1. amorphous Al2O3-SiO2-La2O3-Y2O3 (molar ratio 30.8:46.2:17.7:5.4): an ML model of a learned potential ρ 3.81 g/cm^3
2. amorphous Sr0.42Si0.41Ta0.17O0.92N0.5: an ML model of a learned potential ρ 4.55 g/cm^3
3. amorphous Al2O3-Y2O3-La2O3-SiO2 (molar ratio 50.5:17.4:15.6:16.5): an ML model of a learned potential ρ 4.04 g/cm^3
4. amorphous Se65As35: an ML model of a learned potential ρ 4.23 g/cm^3
5. amorphous SiO2-TiO2-MgO (molar ratio 91:5:4): an ML model of a learned potential ρ 2.19 g/cm^3
6. amorphous Al2O3-MgO-Ta2O5-SiO2 (molar ratio 24.3:44.4:14.6:16.7): an ML model of a learned potential ρ 4.30 g/cm^3
7. amorphous Te53Se29Si10Ga8: an ML model of a learned potential ρ 4.82 g/cm^3
8. amorphous GeO2-MgO-TiO2 (molar ratio 58:37:5): an ML model of a learned potential ρ 3.49 g/cm^3
9. amorphous Al2O3-SiO2-La2O3 (molar ratio 41.6:40:18.4): an ML model of a learned potential ρ 3.68 g/cm^3
10. amorphous Y2O3-MgO-SiO2 (molar ratio 56.2:21.9:21.9): an ML model of a learned potential ρ 4.59 g/cm^3
11. amorphous Si0.87Sc0.09Al0.04O0.99N0.63: an ML model of a learned potential ρ 2.72 g/cm^3
12. amorphous S65Ge21Si14: an ML model of a learned potential ρ 2.19 g/cm^3
13. amorphous Te0.76La0.19Al0.05O1.39N0.33: an ML model of a learned potential ρ 4.95 g/cm^3
14. amorphous Si0.66Al0.23Sc0.11O1.59N0.16: an ML model of a learned potential ρ 2.54 g/cm^3
15. amorphous Te44Ge28Si15As13: an ML model of a learned potential ρ 4.84 g/cm^3
16. amorphous Sb8Si6Ga76S10: an ML model of a learned potential ρ 4.69 g/cm^3
17. amorphous Te58Ge33Ga9: an ML model of a learned potential ρ 5.33 g/cm^3
18. amorphous Ta2O5-SiO2 (molar ratio 42.9:57.1): an ML model of a learned potential ρ 4.92 g/cm^3
19. amorphous Si0.94Sc0.06O1.64N0.22: an ML model of a learned potential ρ 2.39 g/cm^3
20. amorphous Se54Ga37Sb9: an ML model of a learned potential ρ 4.77 g/cm^3
21. amorphous Se44As42Al14: an ML model of a learned potential ρ 4.21 g/cm^3
22. amorphous Te44Si34Se16Sb6: an ML model of a learned potential ρ 4.08 g/cm^3
23. amorphous Sc2O3-Al2O3 (molar ratio 55:45): an ML model of a learned potential ρ 3.50 g/cm^3
24. amorphous Si80Al20 oxide: an ML model of a learned potential ρ 2.25 g/cm^3
25. amorphous Ta0.52Si0.38Hf0.1O1.62N0.43: an ML model of a learned potential ρ 5.50 g/cm^3
26. amorphous Sb40Si4Fe41S15: an ML model of a learned potential ρ 4.94 g/cm^3
27. amorphous Si62Ga26Sb12: an ML model of a learned potential ρ 4.25 g/cm^3
28. amorphous Ga23Si16S61: an ML model of a learned potential ρ 2.56 g/cm^3
29. amorphous SiO2-Sc2O3-Y2O3 (molar ratio 68.4:23:8.6): an ML model of a learned potential ρ 3.16 g/cm^3
30. amorphous S73Ge17Sb10: an ML model of a learned potential ρ 2.75 g/cm^3
31. amorphous As55La45 oxide: an ML model of a learned potential ρ 4.96 g/cm^3
32. amorphous Al2O3-SiO2-MgO-TiO2 (molar ratio 28.2:41:20.5:10.3): an ML model of a learned potential ρ 2.68 g/cm^3